Crystal	Theory	Barrier height Φ<sub>Bn</sub> [eV]
NiAl(110) in contact with β-gallia-structured Al<sub>2</sub>O<sub>3</sub>(100)	ML-r2SCAN+rVV10 with HSE06 band edges	2.78
Cu(001) in contact with KTaO<sub>3</sub>(110)	ML-r2SCAN+rVV10 with HSE06 band edges	-0.38